Surrogate-model predictions for known or invented materials (not first-principles results)

Pt (Fm-3m), dilute Cu solute | ML-r2SCAN | enthalpy of dissolution of the solute from its elemental form: -0.45 eV
In0.125Ga0.875As0.6875Sb0.3125/In0.25Al0.75As0.4375P0.5625 on GaAs(001) | ML-HSE06 + SOC (remark: this method failed a lab check) | conduction band offset (In0.25Al0.75As0.4375P0.5625 relative to In0.125Ga0.875As0.6875Sb0.3125): 0.10 eV
In(101) (I4/mmm)/ZnO2H2(010) (P2_12_12_1) | ML-r2SCAN+rVV10 with HSE06 band edges (remark: this method failed a lab check) | n-type Schottky barrier height: 1.19 eV
Y7Ir7Pb2W7O45 (P-1) | ML-r2SCAN+U | conduction-band effective mass: 3.9 m0
amorphous Mn49In32Zn19 oxide | ML-r2SCAN (remark: a learned potential made the glass) | static dielectric constant: 14.6
Cd2Pd3O8 (cadmium palladium oxide) (C2/m), (31-1) surface | ML-r2SCAN | E_surf: 1.22 J m⁻²
RbCeO5As(001) (C2/c) | ML-r2SCAN | IP: 6.09 eV
LiCrSe2 (lithium chromium selenide) (R3m) | ML-HSE06 | ion-clamped dielectric constant: 8.3
Ag2MgSiTe4 (P21/c), (010) surface | ML-r2SCAN+rVV10 | IP: 5.39 eV
SrGa4O7 (strontium gallium oxide) (Pmn2_1), gallium interstitial | ML-r2SCAN with HSE06 band edges (remark: further charges may be stable) | trap level E_t − E_v (0/+): 4.56 eV
MgHfN2 (magnesium hafnium nitride) (R-3m), (10-14) surface, from the bulk band edges | ML-r2SCAN | IP: 4.34 eV
Cd3V2O8 (Cmce) | ML-r2SCAN | G: 35.4 GPa
Ag(001) on OsB2(210) (ruthenium diboride structure) | ML-r2SCAN+rVV10 (remark: this method failed a lab check) | interfacial work of separation: 2.28 J m⁻²
La4GeSeS2 (P2/m) | ML-HSE06 | predicted band-gap energy: 0.00 eV
Cs3USn2S6 (cesium uranium tin sulfide) (C2/m) | ML-r2SCAN+rVV10 | hole eff. mass: 0.97 m0
stack with a mixed oxide of calcium (75%) and radium (25%) between amorphous SiO2 and amorphous HfO2 | ML-r2SCAN (remark: a learned potential made the glass; this method failed a lab check; the HfO2 is largely crystalline) | ΔV_th: -0.991 V
Zn2CdTeSe2 (Cmc21), Zn migration by the vacancy mechanism, charge: 2, path: the easiest | ML-HSE06 on a learned potential's paths | migration energy ΔE_m: 1.10 eV
SnNi2MnMg2P4O18 (C2/m) | ML-r2SCAN+U | hole eff. mass: 13.9 m0
amorphous S54Sb46 | ML-r2SCAN+D3 (remark: a learned potential made the glass) | formation energy: -0.17 eV per atom
CrFe5O7 (P21/m) | ML-r2SCAN+U | G: 66 GPa
KY2AgO4 (potassium yttrium silver oxide) (P-3m1), (0001) surface, from the bulk band edges | ML-HSE06 | IP: 2.68 eV
B18S21N4 (R32) | ML-r2SCAN, quasi-harmonic to first order | average linear CTE at room temperature (r2SCAN): 7.4 ppm/K
RbTbO2 (R-3m) | ML-r2SCANh | ion-clamped dielectric constant: 3.36
BaZnSi2N4(100) (Pbca) | ML-r2SCAN+rVV10 | IP: 2.92 eV